# A fitted model's guesses for possibly hypothetical materials (not first-principles results)

formula, symmetry, case, theory, remark, result
monoclinic CuNbO₃(021)/monoclinic Ga₂O₃(100) junction, -, -, ML-r2SCAN+rVV10 with HSE06 band edges, -, valence-band offset (CuNbO₃ minus Ga₂O₃) 2.05 eV
amorphous Ge51Sr30Hf19 oxide, -, -, ML-r2SCAN with HSE06's shift, a learned potential made the glass; this method failed a lab check, estimated Tauc gap energy ET 4.86 eV
orthorhombic SrCaAgF₅, #62, -, ML-r2SCAN and HSE06, -, ε(0) 9.0
monoclinic CsCaIn₃I₂Cl₈, #7, -, ML-r2SCAN+rVV10, -, incompressibility 13.1 GPa
hexagonal Si₃N₄(10-10) grown on orthorhombic HfGeTe₄(010), -, -, ML-r2SCAN+rVV10, this method failed a lab check, ideal work of separation (W_sep) 0.67 J m⁻²
Re in Ti at 700 K, -, -, ML-DFT (r2SCAN), -, grain-boundary segregation free energy ΔG_seg -0.44 eV
monoclinic SrPdZrTe₃ (20-1) surface, #11, -, ML-DFT (r2SCAN), -, vacuum work function 4.05 eV
rhombohedral W₂V₃Fe, #166, "neutral vacant vanadium site (Va_V), V-rich", ML-DFT (r2SCAN), -, E_f 3.09 eV
Ge3N4, P31c, Ni on Ge's site, "an ML model of the study of a defect (r2SCAN, against HSE06's band edges)", further charges may be stable, defect formation energy at mid-gap under the most favorable growth conditions 3.51 eV
orthorhombic Ti₃O₄F (010) surface, #63, -, ML-DFT (PBEsol), -, vacuum work function 3.35 eV
rhombohedral K₄TiO₄, #155, -, ML-DFT (r2SCAN), -, ε(0) 7.0
orthorhombic LiPdF₆, #33, -, ML-r2SCAN+U+rVV10, -, G 17.9 GPa
Sr2MgSi2O7, P-421m, "(221) surface, from the bulk band edges", ML-DFT (r2SCAN), -, ionisation energy 6.74 eV
cubic Y₃Zr₆Fe₂N₁₀, #199, -, ML-DFT (r2SCAN), -, G 134 GPa
rhombohedral MgNiPd₄, #161, -, ML-hybrid DFT (HSE06), -, estimated electronic band gap 0.00 eV
orthorhombic calcium gallium sulfide (CaGa₂S₄), #70, gadolinium substitutional on calcium (Gd_Ca), ML-r2SCAN with HSE06 band edges, further charges may be stable; 4f levels left out, trap level Et − Ev (1+/0) 3.40 eV